Neural-network predictions for possibly hypothetical materials (not first-principles results)

[ML-DFT (r2SCAN)] CuCrTiS4 (Imma), (110) surface: E_vac − EF = 5.45 eV
[ML-r2SCAN+rVV10] tetragonal NaVS₂(211) slab (I4₁22): E_vac − EF = 4.25 eV
[ML-DFT (r2SCAN)] monoclinic YHf₂N₃(401̄) slab (C2/m): E_vac − EF = 1.82 eV
[ML-r2SCAN+rVV10] cubic ScPd₂Ga(211) slab (Fm3̄m): E_vac − EF = 3.91 eV
[ML-DFT (r2SCAN)] orthorhombic Pd₈Zn₇(103) slab (Immm): E_vac − EF = 4.55 eV
[ML-DFT (r2SCAN)] RhPd2Zn9 (P63/mmc), (20-21) surface: E_vac − EF = 4.47 eV
[ML-DFT (PBEsol)] cubic Ir₂MoTc(311) slab (Fm3̄m): E_vac − EF = 4.70 eV
[ML-DFT (r2SCAN)] rhombohedral trivanadium tetrasulfide(101̄1) slab (R3̄): E_vac − EF = 5.09 eV